Approximate values: calculated results with some random noise added.

The (+1/0) donor level above the valence band that approximate PBE0 assigns to gallium substituting for indium (Ga_In) in bixbyite In₂O₃ (Ia-3) is 0.48 eV.
Going by approximate HSE06 + spin-orbit coupling, the segregation energy E_seg from the bulk for B_Si at film site 8 (coordinated by 6 Ti and 2 Si) of the a-Ti₀.₅₀(Si,Ge)0.50/Si₀.₅Ge₀.₅ contact (sample 4) should be about -0.3 eV.
For the carbon impurity neighbouring 3 Si in a cavity of the amorphous Co₀.₅₀Si₀.₅₀ overlayer at its contact with the silicon substrate (site 1 of sample 1), the approximate HSE06 + spin-orbit coupling electron Schottky barrier shift Δφ_Bn is -0.08 eV.
With exchange and correlation described by approximate HSE06 hybrid DFT, the binding energy of the complex (positive if bound) for neutral pair from neutral constituents for S on O's site next to W on Hf's site in monoclinic HfO2 (P21/c) (remark: a level of S_O–W_Hf may be missing) is 0.91 eV.
The E_seg,min obtained with approximate r2SCAN meta-GGA for the Co(Zn) alloy at 550 K is about -0.1 eV.
The approximate r2SCAN meta-GGA data give the interfacial segregation energy relative to bulk In₀.₅Al₀.₅P for the copper interstitial at the interface between In₀.₅Al₀.₅P and the In₀.₅Ga₀.₅P(001) substrate (incorporated dose: 1.55x10^14 at/cm2) as -0.06 eV.
Applied to yttrium substituting for aluminum next to a vacancy on the oxygen sublattice (Y_Al–V_O) in alpha-Al₂O₃ (R-3c), approximate HSE06 hybrid DFT gives the (−1/−2) double acceptor level above the valence band as about 8.33 eV.
Estimated highest solute-jump saddle-point energy E_sp for vacancy-assisted diffusion of substitutional fluorine on oxygen sites in polar orthorhombic HfO₂ (Pca2₁, triply positive) (remark: The guest and the vacancy have formal charges of one sign, so they may repel, and be kept together only by the definition) (approximate r2SCAN meta-GGA): 0.97 eV.
The short answer is that the approximate r2SCAN meta-GGA E_seg,min for Tl solute in hcp Co at 400 K is -1.0 eV.
Estimated conduction band step from MgTe to CdSe₀.₅Te₀.₅ for the magnesium telluride/CdSe₁₋ₓTeₓ (x = 0.5) heterojunction, strained to CdTe (001) (approximate HSE06 + spin-orbit coupling): -1.6 eV.
The binding energy of the complex (positive if bound) for C_Ga⁺¹ + Nᵢ⁻¹ -> (C_Ga-Nᵢ)⁰ that approximate HSE06 hybrid DFT assigns to carbon substituting for gallium next to interstitial nitrogen (C_Ga–Nᵢ) in GaN is about 3.78 eV.
The approximate HSE06 hybrid DFT functional places the binding energy of the complex (positive if bound) for neutral pair from neutral constituents for beryllium substituting for gallium next to lithium substituting for gallium (Be_Ga–Li_Ga) in GaN (remark: the host may rearrange around Be_Ga–Li_Ga(0)) at about 0.92 eV.
[approximate r2SCAN+rVV10 with HSE06 band edges] The valence band step from LaOCl to PdS₂ for the lanthanum oxychloride/palladium disulfide vdW heterojunction (remark: this method failed a lab check: barrier for holes) is 1.53 eV.
Approximate HSE06 hybrid DFT puts the (0/−1) acceptor level below the conduction band for nitrogen substituting for oxygen next to nitrogen substituting for oxygen (N_O–N_O) in argutite (GeO₂) at 1.3 eV.
Our approximate r2SCAN (VASP, on a learned potential's structure, cutoff ev: 450, mesh ang: 32, semicore: True) estimate of the E_seg per defect for a (11-23) grain boundary in Ru with C in hole 2 and its roomy atom taken out and O for its tight atom is -1.67 eV.
